Properties predicted by machine learning for materials that may not exist (not simulated directly).

Calculations on amorphous P55Si45 oxynitride with 20% N with ML-r2SCAN with HSE06's shift (remark: a learned potential made the glass; this method failed a lab check) yield a predicted Tauc bandgap Eg of 6.1 eV.

With ML-r2SCAN with HSE06's shift, we obtain for B-Mg-Al-O glass (cation ratio B:Mg:Al = 69:25:6) (remark: a learned potential made the glass; this method failed a lab check) a predicted Tauc bandgap Eg of 7.0 eV.

With ML-r2SCAN with HSE06's shift, we obtain for non-crystalline Si0.64Ta0.36O2.18 (remark: a learned potential made the glass; this method failed a lab check) a predicted Tauc bandgap Eg of 5.3 eV.

Calculations on non-crystalline Si0.54Ge0.18B0.18P0.1O1.96 with ML-r2SCAN with HSE06's shift (remark: a learned potential made the glass; this method failed a lab check) yield a predicted Tauc bandgap Eg of 6.2 eV.